Estimates from a network trained on simulations (not first-principles results):

When Bi1 Ni2 P33 Tl10 Zr2 (No. 35) (300 K) is calculated with ML-DFT-r2SCAN, the lattice thermal conductivity κL is 0.72 W/(m K).
When ordered CaSe0.8Te0.2 (No. 139) (300 K) is calculated with ML-r²SCAN+rVV10, the lattice thermal conductivity κL is 8.6 W/(m K).
When Cu1 Mg2 O8 V2 (No. 5) (300 K) is calculated with ML-DFT-r2SCAN, the lattice thermal conductivity κL is 4.1 W/(m K).
When Mg5N2S2 (C2/m) (at 300 K) is calculated with ML-DFT-r2SCAN, the lattice thermal conductivity κL is 5.3 W/(m K).